Machine-learning estimates, not calculations

{"formula": "P-3m1 Tm2O2S(01-11) on Immm K2PtS2(001)", "xc": "ML-predicted r2SCAN+rVV10", "interfacial work of separation [J/m^2]": 0.41}
{"formula": "cubic La(111) covered by WN(101̄0)", "xc": "ML-predicted r2SCAN+rVV10", "interfacial work of separation [J/m^2]": 3}
{"formula": "YP(100) covered by TbMg(100)", "xc": "ML-predicted r2SCAN+rVV10", "interfacial work of separation [J/m^2]": 1.76}
{"formula": "BaMoO₄(112) covered by Ir₂Si(100)", "xc": "ML-predicted r2SCAN+rVV10", "remark": "this method failed a lab check: work of separation", "interfacial work of separation [J/m^2]": 1.06}